1. a-S-Sb-As (23 at.% Sb and 22 at.% As, balance S): ML-r²SCAN+D3 (remark: a learned potential made the glass) energy of formation per atom -0.12 eV atom⁻¹
2. a-Se-Ge-Te (28 at.% Ge and 22 at.% Te, balance Se): ML-r²SCAN+D3 (remark: a learned potential made the glass) energy of formation per atom -0.10 eV atom⁻¹
3. a-Ga-Sb-As (28 at.% Sb and 21 at.% As, balance Ga): ML-r²SCAN+D3 (remark: a learned potential made the glass) energy of formation per atom -0.27 eV atom⁻¹
4. amorphous yttrium aluminum silicon magnesium oxide (Y0.46Al0.36Si0.14Mg0.04O1.55): ML-r2SCAN (remark: a learned potential made the glass) energy of formation per atom -3.41 eV atom⁻¹